Calculated results with some random noise added

Within approximate r2SCAN, substitutional P on the Si sublattice diffusing with a Si vacancy, q = -2 in SiC (4H, unpaired electrons: 1) is found to have an energy barrier for diffusion (excluding formation) (within the (0 0 1) plane) of 3.32 eV. The 0 state of the Ni interstitial in Sc2O3 (Ia-3) (bixbyite) was studied in approximate r2SCAN, where its migration barrier (in all three dimensions) equals 0.95 eV.